Estimated by a model fitted to DFT

monoclinic HfO2, complex of a vacant Hf site and a Cr atom at an interstitial site by surrogate HSE06 => binding energy (positive if they attract) (v_Hf(0) + Cr_i(+3) → v_Hf–Cr_i(+3)) 3.09 eV